{"formula": "Ag2Cr3TaS8", "sg": "P2221", "xc": "ML-DFT-r2SCAN", "mean linear thermal expansion at 300 K [ppm/K]": 8.1}
{"formula": "RbBaSbO4", "sg": "P212121", "xc": "ML-DD-r²SCANH with spin-orbit coupling", "predicted band gap [eV]": 6.48}
{"formula": "Mn2Au(001)/ZnAl2O4(111) interface", "xc": "ML-r²SCAN+rVV10 with HSE06 band edges", "remark": "this method failed a lab check", "electron barrier [eV]": 1.97}
{"formula": "ordered Sr0.5Ca0.5CO3", "sg": "R-3", "xc": "ML-DFT-HSE06", "electronic permittivity": 2.51}
{"formula": "MgAl2SiAs4", "sg": "I-42m", "xc": "ML-r²SCAN+rVV10, quasi-harmonic to first order", "mean linear thermal expansion at 300 K by r2SCAN [10⁻⁶/K]": 4.3}
{"formula": "InP (indium phosphide)", "sg": "P63mc", "case": "Pd-for-In substitution (Pd_{In}), at the chemical potential limit most favorable to the defect", "xc": "ML-r²SCAN+rVV10 with HSE06 band edges", "remark": "further charges may be stable", "formation energy with Fermi level in mid gap [eV]": 2.55}
{"formula": "film of TiV on Al2O3, with 2 O/nm² at the interface", "xc": "ML-DFT-r2SCAN", "remark": "a learned potential made the glass; this method failed a lab check", "effective work function [eV]": 3.70}
{"formula": "interface of AlGaP (Al fraction 0.5625) with AlP, coherently strained to (001)-oriented GaAs", "xc": "ML-HSE06+SOC", "remark": "this method failed a lab check", "electron barrier from the first layer into the second [eV]": -0.20}
{"formula": "film of OsV on SiO2", "xc": "ML-DFT-r2SCAN", "remark": "a learned potential made the glass", "unrelaxed work of separation [J/m²]": 1.81}
{"formula": "Ca4V3O7", "sg": "Immm", "case": "(101) surface plane", "xc": "ML-r²SCAN+U", "ionization potential [eV]": 2.10}
{"formula": "Ge0.21Te0.79 glass", "xc": "ML-r²SCAN+D3", "remark": "a learned potential made the glass", "formation energy [eV/atom]": 0.08}
{"formula": "Cs2Cu3TiF12", "sg": "R-3m", "xc": "ML-r²SCAN and HSE06", "static permittivity": 9.5}